Rough figures, taken from calculations and perturbed at random

Q: What does approximate r2SCAN give for interstitial titanium diffusion in BAs in F-43m (zinc-blende, charge 0, unpaired electrons: 2)?
A: The migration barrier (in all three dimensions) is 3.35 eV.

Task: estimate the approximate HSE06 result for C in place of one O atom next to S at an O site in β-Ga2O3 (remark: C_O–S_O(+6) may not be converged; the host may rearrange around C_O–S_O(+6)).
Answer: binding energy (positive if they attract) (C_O(+4) + S_O(+2) → C_O–S_O(+6)) -1.15 eV

Task: estimate the approximate HSE06 result for Ge on the Al sublattice and the V_N defect side by side in wurtzite AlN (remark: Ge_Al–v_N(+4) may not be converged; at or just beyond a band edge in HSE06).
Answer: transition level above valence band (+4/+3) 0.14 eV

Task: estimate the approximate HSE06 result for the Ti_Hf-Y_Hf complex in monoclinic HfO2 (remark: the host may rearrange around Ti_Hf–Y_Hf(+1)).
Answer: location of ε(+1/0) above the valence band edge 0.57 eV

Task: estimate the approximate r2SCAN result for the Sb interstitial [-1] in SiO2 (α-quartz) (remark: r2SCAN's barrier changed by +0.34 eV from the smaller supercell to the larger, so it may not be converged in the cell's size; The lowest form's or the saddle's largest moves, in the smaller cell and then in HSE06, add up to over 0.8 Å, so HSE06's value is less sure).
Answer: long-range migration barrier (along [0 0 1]) 1.06 eV

Q: What does approximate HSE06 give for the Sn_C-H_i complex in cubic diamond (C)?
A: The energy released by the reaction Sn_C(0) + H_i(-1) → Sn_C–H_i(-1) is -0.43 eV.

Q: What does approximate HSE06 give for Hf on the Al site paired with Mg replacing an Al atom in sapphire (Al2O3)?
A: The binding energy (positive if they attract) (Hf_Al(+1) + Mg_Al(-1) → Hf_Al–Mg_Al(0)) is 0.75 eV.

Task: estimate the approximate HSE06 result for Nb on Zr's site next to interstitial F in baddeleyite (ZrO2) (remark: Nb_Zr–F_i can rearrange into a lower defect; F_i can rearrange into a lower defect).
Answer: stabilization energy of the pair in Nb_Zr(+1) + F_i(-1) → Nb_Zr–F_i(0) 0.16 eV

Task: estimate the approximate HSE06 result for the Si_Al substitutional defect and substitutional O on the As site side by side in zinc-blende AlAs in F-43m.
Answer: charge-neutral pair binding energy 2.07 eV

Task: estimate the approximate HSE06 result for a nearest-neighbor pair of B replacing a C atom and an As atom occupying a Si site in 4H-SiC.
Answer: +1/0 transition level relative to the CBM (downward) 3.39 eV

Q: What does approximate HSE06 give for N at a Te site paired with a H_i interstitial in zinc-blende ZnTe (remark: the host may rearrange around N_Te–H_i(-2))?
A: The E(0/-2) − E_VBM is 1.88 eV.

Task: estimate the approximate HSE06 result for a complex of boron replacing a silicon atom and indium on the silicon site in silicon.
Answer: binding energy at E_F = the conduction band's bottom -0.64 eV

Q: What does approximate HSE06 give for carbon replacing a boron atom paired with a V_N vacancy in hexagonal BN (remark: C_B–v_N can rearrange into a lower defect)?
A: The binding energy (positive if they attract) (between neutral defects) is 2.22 eV.

Q: What does approximate HSE06 give for one Sn atom in place of a host In atom next to the F-on-O substitution in InGaZnO4 in P2/m (an ordered alloy) (remark: at or just beyond a band edge in HSE06)?
A: The +2/0 ionization level above the VBM is 3.35 eV.

Task: estimate the approximate HSE06 result for F in place of one O atom paired with a Mg atom occupying a Ti site in rutile TiO2 (remark: sensitive to the host's soft mode).
Answer: binding energy (positive if they attract) (Fermi level at mid-gap) 0.31 eV

Task: estimate the approximate HSE06 result for P on Ge's site next to P on Ge's site in diamond-cubic Ge in Fd-3m.
Answer: +2/+1 level, VBM-referenced -0.47 eV